{"formula": "LaAgBiO", "sg": "P4/nmm", "xc": "ML-r2SCAN", "predicted band-gap energy [eV]": 0.00}